Estimates for ideal, clean interfaces

formula  functional  remark  work of separation [J/m²]
Cu3Au-type PaIr₃ (100)/fcc Cu (111)  ML-r2SCAN+rVV10  -  3.75
GeO₂ (110) (rutile structure) covered by Ta (110)  ML-r2SCAN+rVV10  this method failed a lab check: a work of adhesion's change between two substrates  2.54
CsCl-type TlCl (110)/trigonal BaMg₂P₂ (0001)  ML-r2SCAN+rVV10  -  0.71
zircon-type HfSiO₄ (101)/orthorhombic Na₂PtO₂ (010)  ML-r2SCAN+rVV10  -  1.34